Estimates for ideal, clean interfaces

I23 Bi12GeO20(110) on Fm-3m LiF(100) by surrogate r2SCAN+rVV10 -> work of interfacial separation 0.33 J/m2
I4/mmm MoSi2(101) on Cmcm Pd3S(001) by surrogate r2SCAN+rVV10 -> work of interfacial separation 3.08 J/m2
Cu$_{3}$VS$_{4}$(110)/InNbO$_{4}$(110) by surrogate r2SCAN+rVV10 -> work of interfacial separation 0.98 J/m2
SmSI(0001)/BaF$_{2}$(111) by surrogate r2SCAN+rVV10 -> work of interfacial separation 0.3 J/m2
TmIn$_{3}$(110)/YIr$_{2}$(110) by surrogate r2SCAN+rVV10 -> work of interfacial separation 3.38 J/m2
NbAs(001)/BaAg$_{5}$(11$\bar{2}$1) by surrogate r2SCAN+rVV10 -> work of interfacial separation 2.31 J/m2
LaGa$_{2}$(10$\bar{1}$1)/MgAg(111) by surrogate r2SCAN+rVV10 -> work of interfacial separation 1.88 J/m2
LaSb(100)/ScNi$_{2}$(100) by surrogate r2SCAN+rVV10 -> work of interfacial separation 2.4 J/m2
Fm-3m VH2(111) on Pm-3m PdCu3(110) by surrogate r2SCAN+rVV10 -> work of interfacial separation 2.57 J/m2
NiS(11$\bar{2}$0)/BiI$_{3}$(01$\bar{1}$2) by surrogate r2SCAN+rVV10 (remark: this method failed a lab check: work of separation) -> work of interfacial separation 0.42 J/m2
I41md NbAs(001) on Pbam Pb3O4(100) by surrogate r2SCAN+rVV10 (remark: this method failed a lab check: work of separation) -> work of interfacial separation 3.69 J/m2
P42/nmc ZrO2(100) on Fd-3m Ag2MoO4(110) by surrogate r2SCAN+rVV10 -> work of interfacial separation 1.41 J/m2
CuAu(101)/Be(10$\bar{1}$0) by surrogate r2SCAN+rVV10 -> work of interfacial separation 3.17 J/m2
MgBe$_{2}$N$_{2}$(0001)/BaF$_{2}$(111) by surrogate r2SCAN+rVV10 -> work of interfacial separation 0.47 J/m2
Pm-3n Nb3Pt(100) on Pm-3n W(100) by surrogate r2SCAN+rVV10 -> work of interfacial separation 6.75 J/m2
LaCuO$_{3}$(10$\bar{1}$4)/Nb$_{2}$Se(100) by surrogate r2SCAN+rVV10 -> work of interfacial separation 3.21 J/m2